Values estimated by a neural network for possibly hypothetical materials (not simulated directly).

Crystal, Space group, Case, Theory, Remark, Result
K on Ge(111), -, -, ML-r2SCAN meta-GGA, -, interfacial energy σ 0.0 J/m^2
gadolinium orthoniobate, "I4₁/a, tetragonal", vacant oxygen site (Vac(O)), ML-HSE06 hybrid DFT, further charges may be stable, ε(0/-) − Ev 4.9 eV
CuPd₅P, "P4/mmm, tetragonal", -, ML-HSE06 hybrid DFT, -, predicted Eg 0.0 eV
(100)-oriented Hf₃VTe₈ surface, "I4̄, tetragonal", -, ML-r²SCAN+rVV10, -, vacuum work function 5.1 eV
(112̄0)-oriented Cd₃In₈Ga₄Sb₁₂S₃ surface, "R3m, rhombohedral", from the bulk band edges, ML-HSE06 hybrid DFT, -, IP 4.8 eV
WNi₅Cu₂, "I4/mmm, tetragonal", -, ML-r2SCAN meta-GGA, -, ωp 3.2 eV
ScSe (100)/GaSb (111)A, -, -, ML-r²SCAN+rVV10 with HSE06 band edges, this method failed a lab check, φBn 0.5 eV
BeCN₂, "R3̄m, rhombohedral", "Beᵢ migration, ion charge: 2, path: the easiest", ML-r²SCAN on a learned potential's paths, -, migration barrier 0.6 eV
Ti-terminated 211 MAX-type Ti₂AlN (0001) with a CuAu (101) overlayer, -, -, ML-r²SCAN+rVV10, this method failed a lab check, interfacial cleavage energy 4.3 J/m^2
GaAlF₆, "R3̄, rhombohedral", magnesium atom occupying a gallium lattice site (Mg(Ga)), ML-HSE06 hybrid DFT, further charges may be stable, ε(0/-) − Ev 1.5 eV
(001)-oriented Ge₅Sb₁₂Se₅ surface, "Pm, monoclinic", -, ML-r²SCAN+rVV10, -, surface energy per unit area 0.2 J/m^2
"β-Al₀.₅In₀.₂₅Ga₁.₂₅O₃/β-In₀.₅Al₀.₅GaO₃ interface, strained to β-Al₀.₇₅Ga₁.₂₅O₃ (010)", -, -, an ML model of a dielectric-dependent hybrid with spin–orbit coupling, this method failed a lab check, conduction-band edge of β-Al₀.₅In₀.₅GaO₃ above that of β-Al₀.₅In₀.₂₅Ga₁.₂₅O₃ -0.4 eV
Th₇ZrN₈H₈, "F4̄3m, cubic", -, ML-r2SCAN meta-GGA, -, formation energy per atom -1.4 eV per atom
elemental bismuth, "R3̄m, rhombohedral", dilute solid solution of lanthanum, ML-r²SCAN+rVV10, -, impurity solution energy relative to its pure element -1.3 eV
Sr₃Ti₂V₈O₂₄, "P4/mmm, tetragonal", -, ML-r²SCAN+U+rVV10, -, formation energy per atom -2.8 eV per atom
UMnSb₂, "R3̄m, rhombohedral", -, "ML-r²SCAN, quasi-harmonic to first order", -, αV/3 at 300 K (r2SCAN) 13 ppm/°C
Na₂La₄InGaO₁₀, "P4₂/mnm, tetragonal", -, ML-r2SCAN meta-GGA, -, shear modulus G 51 GPa
Si₂N₂O (110) with a ThNi₂ (0001) overlayer, -, -, ML-r²SCAN+rVV10, this method failed a lab check, work of separation (WoS) 2.4 J/m^2
(100)-oriented Zr₂TiAgN surface, "P4/mmm, tetragonal", -, ML-DFT (PBEsol), -, surface energy per unit area 2.0 J/m^2
MnScTiO5, Cc, -, ML-r²SCAN+U, without LO-TO splitting, highest-frequency Γ mode without LO–TO splitting 763 cm^-1
(101)-oriented Ca₂Sb₂Te₅ surface, "P2₁/c, monoclinic", -, ML-r2SCAN meta-GGA, -, surface energy per unit area 0.3 J/m^2
Zr5Pd4Si6, Immm, (010) surface, ML-r2SCAN meta-GGA, -, vacuum work function 4.3 eV
"a-Bi-Si-Al-O-N (cation ratio Bi:Si:Al = 49:44:7, N/(N+O) = 0.31)", -, -, ML-r²SCAN+rVV10, a learned potential made the glass, Young modulus 78 GPa
ZrCoPtAu, Pmmm, -, ML-r2SCAN meta-GGA, -, bulk modulus B0 188 GPa